Calculated results with some random noise added

formula, symmetry, case, functional, remark, result
alpha-Al2O3, R-3c, nearest-neighbor pair of Ti replacing an Al atom and Ge substituting for Al, approximate HSE06, -, binding energy of the pair in charge state -1 0.28 eV
germanium, -, complex of substitutional Si on the Ge sublattice and Si at a Ge site, approximate HSE06, -, binding energy for E_F pinned at the valence band's top 0.07 eV
α-quartz SiO2, P3221, Al occupying one Si site next to Ga substituting for Si, approximate HSE06, -, neutral binding energy 1.55 eV
wurtzite GaN, -, Sc on Ga's site next to Sc on Ga's site, approximate HSE06, -, energy released by the reaction Sc_Ga(0) + Sc_Ga(0) → Sc_Ga–Sc_Ga(0) 0.3 eV
HfZrO4, Pc, "one W atom in place of a host Hf atom immediately neighbouring Mg on the Hf sublattice, an ordered alloy", approximate HSE06, -, complex binding energy for total charge -2 0 eV
rutile SnO2, P42/mnm, Ga_Sn-Ga_Sn complex, approximate HSE06, the host may rearrange around Ga_Sn–Ga_Sn(+1), complex binding energy for total charge +1 0.6 eV
monoclinic HfO2, -, "nearest-neighbor pair of an extra, interstitial N atom and Ta substituting for Hf", approximate HSE06, Ta_Hf–N_i can rearrange into a lower defect; N_i can rearrange into a lower defect, stabilization energy of the pair in Ta_Hf(+1) + N_i(+2) → Ta_Hf–N_i(+3) -0.38 eV
bixbyite In2O3, -, C on O's site next to Mg on In's site, approximate HSE06, C_O–Mg_In(+5) may not be converged; C_O(+6) may not be converged, Fermi-level-dependent binding energy at mid-gap 3.76 eV
InGaZnO4, P2/m, "H_i defect with W substituting for In as its nearest neighbour, an ordered alloy", approximate HSE06, -, pair binding energy at total charge +2 -0.32 eV
β-Ga2O3, C2/m, Mg_Ga substitutional defect next to Al at a site normally held by Ga, approximate HSE06, -, binding energy (positive if they attract) (between neutral defects) 0.15 eV